Machine-learning estimates for known or invented materials (not first-principles results)

Sr₆Ni₃Pd₁₄Pt (P6̄2m) was studied in ML-r²SCAN, where its plasma frequency equals 2.41 eV. Within ML-r²SCAN, HfNi₆Ga₆ (Immm) is found to have a plasma frequency of 3.41 eV.